Surrogate-model predictions

{"compound": "monoclinic TaSb2(20-1) on orthorhombic CaCl2(100)", "method": "estimated r²SCAN+rVV10", "remark": "this method failed a lab check: work of separation", "work of separation [J/m²]": 0.2}
{"compound": "Pm-3m LaSn3(100) on Fm-3m BaSe(100)", "method": "estimated r²SCAN+rVV10", "remark": "this method failed a lab check: work of separation", "work of separation [J/m²]": 1.06}